Surrogate-model predictions

F-43m GaP(100) grown on P4/nmm SrTiN<sub>2</sub>(001) / estimated r2SCAN+rVV10 / work of separation W<sub>sep</sub> 1.34 J/m2
Fm-3m Ni(111) on Fd-3m LaPt2(111) / estimated r2SCAN+rVV10 / work of separation W<sub>sep</sub> 3.25 J/m2
Cmcm Fe<sub>3</sub>Al<sub>2</sub>Si<sub>4</sub>(001) grown on P6<sub>3</sub>/mmc Mg(0001) / estimated r2SCAN+rVV10 / work of separation W<sub>sep</sub> 2.02 J/m2
P4<sub>2</sub>/n Hf<sub>3</sub>Ge(110) grown on R-3c IrF<sub>3</sub>(01-12) / estimated r2SCAN+rVV10 (remark: this method failed a lab check: work of separation) / work of separation W<sub>sep</sub> 4.15 J/m2
Im-3m Ta(110) grown on I4<sub>1</sub>md NbAs(001) / estimated r2SCAN+rVV10 / work of separation W<sub>sep</sub> 4.97 J/m2
P-6m2 TaN(10-10) grown on Fm-3m Pd(100) / estimated r2SCAN+rVV10 / work of separation W<sub>sep</sub> 2.58 J/m2
Pmc21 AlGaN2(010) [wurtzite (10-10)] on I41/amd GdVO4(110) / estimated r2SCAN+rVV10 / work of separation W<sub>sep</sub> 1.01 J/m2
Pm-3n W(100) grown on Fd-3m Ca<sub>2</sub>Ta<sub>2</sub>O<sub>7</sub>(100) / estimated r2SCAN+rVV10 (remark: this method failed a lab check: work of separation) / work of separation W<sub>sep</sub> 2.3 J/m2
Pnma Ni<sub>2</sub>Ge(100) grown on I4/mcm Ir<sub>3</sub>Si(001) / estimated r2SCAN+rVV10 / work of separation W<sub>sep</sub> 4.2 J/m2
Pm-3m HfRu(111) grown on Pnnm FeSe<sub>2</sub>(001) / estimated r2SCAN+rVV10 (remark: this method failed a lab check: work of separation) / work of separation W<sub>sep</sub> 3.01 J/m2
P4/mmm TiAl(001) on R-3m LiPb(11-20) / estimated r2SCAN+rVV10 / work of separation W<sub>sep</sub> 2.44 J/m2
Pnma BiCuS<sub>2</sub>(001) grown on Pnnm Bi<sub>2</sub>O<sub>2</sub>S(110) / estimated r2SCAN+rVV10 / work of separation W<sub>sep</sub> 0.53 J/m2